We used a machine-learned model to estimate what the named method would give for every value below; these are not calculations or measurements. Some random noise has been added.

This section concerns a layer of Al(111) on a substrate of rock salt-structured HfC(110) with 6.0 sulfur atoms per square nanometre sandwiched between them (remark: not checked against measurements), whose relaxed separation energy per unit area in ML-estimated DFT-r2SCAN is 1.7 J m-2.
The ML-estimated r2SCAN+rVV10 number for the film-substrate work of separation (including relaxation, with the impurity remaining on the surface where it is more stable) of the Ir(111)/B-terminated aluminium diboride-structured VB2(0001) junction incorporating 1.3e15 atoms/cm² of carbon (remark: this method has passed no lab check, and failed one on pairs that react) is 3.3 J m-2.
For the N–Ti complex (N(O)–Ti(i)) in B1 MgO, the ML-estimated DFT-HSE06 pair binding energy (neutral pair from neutral constituents, energy cost of separating the pair) is 5.2 eV.
This section concerns the interface between Ag(111) and Ti-terminated 211 MAX-structured Ti2AlC(0001) containing 1.6e14 carbon atoms per square centimetre (remark: this method has passed no lab check, and failed one on pairs that react), whose relaxed work of separation in ML-estimated r2SCAN+rVV10 is about 3.04 J m-2.
As for interstitial vanadium adjacent to a substitutional Hf impurity at the Sc site in cubic scandium sesquioxide, the binding energy E_b for neutral pair from neutral constituents (energy released on pairing) with ML-estimated DFT-HSE06 comes out at 0.2 eV.
Result for substitutional zinc placed at the IrSi (MnP type)-on-Si(110) interface (remark: an idealized interface), ML-estimated DFT-r2SCAN level, segregation energy (dopant energy at the best interface site minus that inside the semiconductor): about -1.57 eV.
For the interface segregation energy (referenced to the dopant inside the semiconductor, negative if the best interface site attracts it) for an interface between GdSi2 (ThSi2 type) and Ge(100) containing a substitutional gallium atom (remark: an idealized interface), the ML-estimated DFT-r2SCAN value is -0.54 eV.
Note that the ML-estimated DFT-HSE06 binding energy (positive if they attract) (between neutral defects) for Bi on Zn's site next to interstitial vanadium in wurtzite ZnO (P63mc) is 0.8 eV.
With exchange and correlation described by ML-estimated DFT-HSE06, the complex binding energy (positive means attraction) for neutral pair from neutral constituents for Cd on Si's site next to Zn on Si's site in diamond cubic Si (Fd-3m) is 1.46 eV.
For an interface between a-Al2Hf2O7 and Si(100) containing the Ag_i defect (remark: an idealized interface; a learned potential made the glass), the dopant segregation energy (positive if the dopant prefers the semiconductor interior to every interface site) expected from ML-estimated DFT-r2SCAN is -1.0 eV.
System: the Cu(001)/FeSi-structured CoSi(110) junction incorporating hydrogen at a coverage of 0.44 ML (remark: not checked against measurements); functional: ML-estimated DFT-r2SCAN; film-substrate work of separation (including relaxation, with the impurity remaining on the surface where it is more stable): 2.1 J m-2.
In this work, the interfacial work of separation (both surfaces relaxed, impurity retained by the one that binds it more strongly) for an interface holding carbon at 4.1 atoms per nm² between Ir(001) and bismite-structured Bi2O3(010) (remark: this method failed a lab check: a work of adhesion's change between two substrates) at the ML-estimated r2SCAN+rVV10 level is 1.2 J m-2.
ML-estimated r2SCAN+rVV10 | rock salt-structured LiF(001) coated with In(101), with 3.6 fluorine atoms per square nanometre at the boundary (remark: this method failed a lab check: a work of adhesion's change between two substrates) | work of separation after relaxation | 0.30 J m-2
For the Cu(111)/Al2O3(11-20) (corundum type) stack with a sheet density of 3.7e14 manganese atoms per cm² between the layers (remark: not checked against measurements), the relaxed work of separation (impurity left on the energetically preferred surface) at the ML-estimated DFT-r2SCAN level of theory is 0.9 J m-2.
ML-estimated r2SCAN+rVV10 puts the work of separation after relaxation for Ni(111) on rock salt-structured VN(110) with 10.1 atoms/nm² of chlorine where the two meet (remark: this method has passed no lab check, and failed one on pairs that react) at 1.0 J m-2.
For the pairing energy for neutral pair from neutral constituents (positive means attraction) of substitutional Cu adjacent to substitutional Ti in elemental silicon (Si), ML-estimated DFT-HSE06 yields about 0.83 eV.
Using ML-estimated DFT-r2SCAN, we find that the segregation energy per atom (most stable interface position minus a position inside the semiconductor) for a single sulfur interstitial at the boundary between Si(111) and a film of VIr (remark: an idealized interface) is -2.3 eV.
Our ML-estimated DFT-HSE06 estimate of the binding energy (drop in energy from two distant neutral defects to one neutral pair) for the first-neighbour pair formed by one arsenic atom in place of a host S atom and an adsorbed aluminum atom in WS2 monolayer is 2.1 eV.
